Estimated by a model fitted to DFT

Crystal & Symmetry & Case & Method & Remark & Result \\
\hline
monoclinic ZrO2 & - & F_i-O_i complex & ML-HSE06 & - & reaction energy gain for F_i(-1) + O_i(0) → F_i–O_i(-1) 0.32 eV \\
baddeleyite-type HfO2 & - & complex of lutetium substituting for hafnium and a Mg_Hf substitution & ML-HSE06 & - & association energy for Lu_Hf(-1) + Mg_Hf(+1) → Lu_Hf–Mg_Hf(0) 0.74 eV \\
diamond cubic Si & - & Al at a Si site paired with a Na_i interstitial & surrogate HSE06 & - & binding energy, neutral complex from neutral partners 1.71 eV \\
β-Si$_3$N$_4$ & - & defect pair of a vanadium interstitial and a germanium-for-silicon substitution & ML-predicted HSE06 & shallow levels aren't counted & ε(1+/2+) − E$_v$ 2.13 eV \\
C-type Y2O3 & - & In on Y's site next to K on Y's site & ML-estimated HSE06 & - & charge-conserving binding energy for In_Y(0) + K_Y(-1) → In_Y–K_Y(-1) 0.55 eV \\
cubic BN & - & nearest-neighbor pair of a N atom at an interstitial site and an extra, interstitial Cl atom & surrogate HSE06 & shallow levels aren't counted & thermodynamic charge transition level (+1/0) from the valence band 1.87 eV \\
α-Al2O3 & R-3c & one C atom in place of a host O atom and an interstitial Cu atom on neighbouring sites & ML-estimated HSE06 & - & fixed-charge binding energy for C_O(+2) + Cu_i(+2) → C_O–Cu_i(+4) -0.37 eV \\
ZnSe & F-43m & S migration by the interstitial mechanism, zinc-blende, charge +1 & surrogate r2SCAN & - & migration enthalpy 0.66 eV \\